Machine-learning estimates, not calculations

| compound | functional | remark | result |
|---|---|---|---|
| tetragonal Ta5Si3(110)/cubic Cr(110) | ML-predicted r2SCAN+rVV10 | - | work of separation per unit area 4.1 J m-2 |
| interface between V(110) and wolframite-type InTaO4(010) | ML-predicted r2SCAN+rVV10 | this method failed a lab check: a work of adhesion's change between two substrates | interface separation energy 3.2 J m-2 |
| Pm-3n Mo3Si(111) on Im-3m Fe(100) | ML-predicted r2SCAN+rVV10 | - | work of separation per unit area 4.2 J m-2 |
| cubic Cu(110)/rhombohedral Ge4As2Te7(0001) | ML-predicted r2SCAN+rVV10 | this method failed a lab check: work of separation | work of separation per unit area 1.4 J m-2 |
| rhombohedral Ni3Se2(10-11)/cubic Pb(110) | ML-predicted r2SCAN+rVV10 | - | work of separation per unit area 0.9 J m-2 |
| cubic YRh2(111)/cubic KCl(100) | ML-predicted r2SCAN+rVV10 | this method failed a lab check: work of separation | work of separation per unit area 0.7 J m-2 |
| orthorhombic TiSi(001)/orthorhombic Cr3C(001) | ML-predicted r2SCAN+rVV10 | - | work of separation per unit area 4.5 J m-2 |
| cubic ScNi2(110)/orthorhombic SrSn(111) | ML-predicted r2SCAN+rVV10 | - | work of separation per unit area 2.2 J m-2 |